Values estimated by a neural network for known or invented materials (not simulated directly).

tetragonal ZnGeAs2(101)/tetragonal CuInSe2(110) junction by ML-r²SCAN+rVV10 with HSE06 band edges => VBO (ZnGeAs2 relative to CuInSe2) 0.4 eV